tetragonal K2HgO2(001) on top of trigonal La2O3(01-11) by ML-r2SCAN+rVV10 (remark: this method failed a lab check) => work of interfacial separation 0.42 J/m²
trigonal MgCl2(0001) on top of wurtz-stannite Cu2ZnSiS4(010) by ML-r2SCAN+rVV10 (remark: this method failed a lab check) => work of interfacial separation 0.22 J/m²
Pna21 ZnSiN2(010) on P3121 GeO2(10-10) by ML-r2SCAN+rVV10 (remark: this method failed a lab check) => work of interfacial separation 3.47 J/m²
Cm ScAl3N4(010) [wurtzite (11-20)] on F-43m SiC(111)B by ML-r2SCAN+rVV10 (remark: this method failed a lab check) => work of interfacial separation 3.09 J/m²
P63/mmc PtSn(10-10) on F-43m ZnSe(111)B, fit 3 by ML-r2SCAN+rVV10 (remark: this method failed a lab check) => work of interfacial separation 0.95 J/m²
TiO2(101) (I4_1/amd) on top of rhombohedral Bi2Te2S(0001), lattice match 2 by ML-r2SCAN+rVV10 (remark: this method failed a lab check) => work of interfacial separation 0.24 J/m²
bcc Mo(110) on top of trigonal La2O2S(0001) by ML-r2SCAN+rVV10 (remark: this method failed a lab check) => work of interfacial separation 1.64 J/m²
cubic YZn(110) on top of rhombohedral KPrS2(10-14), lattice match 2 by ML-r2SCAN+rVV10 (remark: this method failed a lab check) => work of interfacial separation 0.93 J/m²